Output of a DFT surrogate for known or invented materials:

formula; space group; functional; static k value
Bi3Eu2Na3Sr; Amm2, orthorhombic; ML-r2SCAN and r2SCAN+rVV10; 17.7
GeMg2O8Zr2; P4/m, tetragonal; ML-DFT (r2SCAN); 16.1
Ag4Bi2O5; Pnma; ML-DFT (r2SCAN); 15.9
Ba3O6Te; R-3, rhombohedral; ML-r2SCANh; 13.5
C12H20O2; P21; ML-r2SCAN and r2SCAN+rVV10; 3.62
KLa4H3S8; P-1; ML-DFT (r2SCAN); 12.1
La2O4Sr; Fmm2, orthorhombic; ML-DFT (r2SCAN); 24.4
BrFe9H4O15; P1, triclinic; ML-r2SCAN+U and HSE06; 11.2